Estimates for ideal, clean interfaces

We ran ML-r2SCAN+rVV10 on a film of TiAlN₂ (001) [rock salt (100)] on copper indium telluride (001) (remark: this method failed a lab check: work of separation) and found that its work of separation is 1.26 J m⁻².